Estimated by a model fitted to DFT

estimated r²SCAN gives Mn migration by the vacancy mechanism in GaAs (space group F-43m) (zinc-blende, on Ga's site, paired with a vacancy of Ga, charge -4) a migration barrier of 1.95 eV.
ML-estimated HSE gives He_{i} migration in monoclinic gallium oxide (space group C2/m) (β-phase, q=0) a migration barrier of 0.54 eV.
ML-estimated r²SCAN predicts that vacancy-assisted diffusion of substitutional vanadium on C sites in cubic carbon (space group Fd-3m) (diamond-cubic, q=+2) has a migration barrier of 8.24 eV.
estimated r²SCAN gives vacancy-assisted diffusion of substitutional Be on Zr sites in tetragonal zirconia (space group P42/nmc) (tetragonal, q=-6) a migration barrier of 2.08 eV.
surrogate r²SCAN predicts that Sr_{i} migration in tetragonal tin monoxide (space group P4/nmm) (tetragonal, q=+2) has a migration barrier of 0.73 eV.
surrogate HSE predicts that vacancy-assisted diffusion of substitutional I on Si sites in hexagonal silicon carbide (space group P63mc) (4H, q=0) has a migration barrier of 5.01 eV.
ML-predicted HSE gives Br_{i} migration in cubic zinc telluride (space group F-43m) (zinc-blende, q=+1) a migration barrier of 0.73 eV.
ML-predicted r²SCAN predicts that Bi migration by the interstitial mechanism in GeO2 (space group P42/mnm) (rutile, charge +5) has a migration barrier of 2.12 eV.
ML-HSE gives Pt migration by the interstitial mechanism in Sc2O3 (space group Ia-3) (bixbyite, charge +2) a migration barrier of 1.89 eV.
ML-predicted r²SCAN gives In_{i} migration in cubic zinc selenide (space group F-43m) (zinc-blende, q=+1) a migration barrier of 0.94 eV.
ML-estimated r²SCAN gives Mn migration by the interstitial mechanism in ZnO (space group P63mc) (wurtzite, charge 0) a migration barrier of 0.6 eV.